These calculated values have been blurred a little, so none is exact

crystal; symmetry; case; method; remark; result
monoclinic ZrO2; -; Ga on the Zr sublattice next to Y at a site normally held by Zr; approximate HSE06; the host may rearrange around Ga_Zr–Y_Zr(0); ε(0/-2) − E_V 1.3 eV
baddeleyite-type HfO2; -; Ti at a site normally held by Hf and the O monovacancy on neighbouring sites; approximate HSE06; -; thermodynamic -1/-2 level above the valence band 5.38 eV
Hf0.5Zr0.5O2 in hafnia's polar orthorhombic form, with Hf and Zr in alternate (001) planes; -; nearest-neighbour pair of a single Al atom replacing Zr and substitutional Si on the Hf site; approximate HSE06; "the host may rearrange around Al_Zr–Si_Hf(+2); the host may rearrange around Al_Zr(+1)"; complex binding energy for total charge +2 0.5 eV
zinc-blende GaP; -; complex of Zn on the Ga sublattice and a vacancy on the P sublattice at nearest-neighbour separation; approximate HSE06; "v_P(-3) can rearrange into a lower defect; v_P can rearrange into a lower defect; a lower state of v_P(-3) may be missing"; binding energy for E_F pinned at the conduction band's bottom -0.26 eV
4H-SiC; P63mc; complex of a P_C substitution and an O_i interstitial; approximate HSE06; -; complex binding energy, P_C(+1) + O_i(-2) → P_C–O_i(-1) 1.1 eV
theta-Al2O3; C2/m; complex of hafnium on the aluminum site and a missing aluminum atom; approximate HSE06; -; energy of the -1/-2 transition below the conduction band bottom 4.53 eV
MoS2; P63/mmc; -1 state of H(i), bulk 2H; approximate HSE06; -; migration barrier (within the (0 0 1) plane) 0.88 eV
Sc2O3; Ia-3; +2 state of Mo atom at an interstitial site, bixbyite, unpaired electrons: 2; approximate r2SCAN; -; kinetic barrier to long-range diffusion (in all three dimensions) 2.39 eV